Machine-learning estimates, not calculations

Q: What does ML-estimated r2SCAN+rVV10 give for Ni(111) on Ta-terminated CuAl2-type Ta₂B(001) (remark: this method has passed no lab check, and failed one on pairs that react)?
A: The separation work is 5.11 J/m2.

Q: What does ML-estimated r2SCAN+rVV10 give for P4/mmm FeNi(101) on I4/mmm TiH2(101)?
A: The ideal work of separation (W_sep) is 3.14 J/m2.